# Neural-network predictions for real and hypothetical materials (not simulated directly)

With ML-r²SCAN, we obtain for Ta7Nb5Fe3Ir3 (space group Pm) a fractional change in magnetic moment per fractional change in volume of 2.64.